{"compound": "aluminum silicide (Al₃Si₂)", "space_group": "Pmma, #51", "system": "(001) surface plane", "method": "ML-r2SCAN", "γ_surf [J/m²]": 1.0}